Learned estimates of DFT results for known or invented materials (not calculations).

At the ML-r²SCAN+rVV10 level, the NbS2/1L-SnSe2 junction shows an unrelaxed W_sep of 0.27 J m⁻².

At the ML-r²SCAN level, dilute-limit V incorporation in Al (aluminum) shows a dissolution energy from the elemental solute of -0.74 eV.

According to ML-r²SCAN, quasi-harmonic to first order, TbZrPt6 in P4/mmm has a r2SCAN-calculated average linear thermal expansivity at T = 300 K of 9.0 ×10⁻⁶ K⁻¹.

At the ML-r²SCAN level, TaNi2 on a ZnO (10-10) substrate shows an interfacial energy of 0.79 J m⁻².